Machine-learning estimates, not calculations

At the ML-estimated r²SCAN+rVV10 level, the bcc W(110)/Ti2AlN(0001) interface shows a work of separation of 6.09 J/m².

At the ML-estimated r²SCAN+rVV10 level, Pm-3m BaNbO3(100) on Fm-3m Au(110) shows a work of separation of 1.82 J/m².

According to ML-estimated r²SCAN+rVV10, the TaSe3(10-2)/Mo(100) interface has a work of separation of 2.56 J/m².

At the ML-estimated r²SCAN+rVV10 level, the Li3NbO4(100)/orthorhombic SrZrO3(010) interface shows a work of separation of 1.76 J/m².

According to ML-estimated r²SCAN+rVV10, I4/mmm VNi3(001) on Fd-3m MgSc2S4(100) (remark: this method failed a lab check: work of separation) has a work of separation of 1.9 J/m².

At the ML-estimated r²SCAN+rVV10 level, the Ta5N6(0001)/hexagonal Co(0001) interface shows a work of separation of 3.06 J/m².

At the ML-estimated r²SCAN+rVV10 level, the fcc Co(100)/MoO3(100) interface (remark: this method failed a lab check: work of separation) shows a work of separation of 1.49 J/m².

According to ML-estimated r²SCAN+rVV10, P213 RhSi(110) on Pm-3m YPt3(110) has a work of separation of 3.93 J/m².

According to ML-estimated r²SCAN+rVV10, Cmcm Nb2B3(010) on Pnma SrCaSi(100) (remark: this method failed a lab check: work of separation) has a work of separation of 1.46 J/m².

According to ML-estimated r²SCAN+rVV10, the CaHCl(001)/PbS(100) interface has a work of separation of 0.21 J/m².

According to ML-estimated r²SCAN+rVV10, the Ta(100)/ZrSi(010) interface has a work of separation of 3.58 J/m².

According to ML-estimated r²SCAN+rVV10, the ScPd3(111)/Ac(100) interface has a work of separation of 2.71 J/m².

According to ML-estimated r²SCAN+rVV10, the Pd20Te7(01-12)/Nb(110) interface has a work of separation of 3.71 J/m².

At the ML-estimated r²SCAN+rVV10 level, P21/c NdPO4(001) on P21/c HfO2(11-1) shows a work of separation of 1.55 J/m².

At the ML-estimated r²SCAN+rVV10 level, the Ti2N(210)/TiRu(110) interface shows a work of separation of 4.02 J/m².

At the ML-estimated r²SCAN+rVV10 level, Ba(110) in contact with Sn-terminated CaSnO3(010) (remark: this method failed a lab check: a work of adhesion's change between two substrates) shows a work of separation of 3.11 J/m².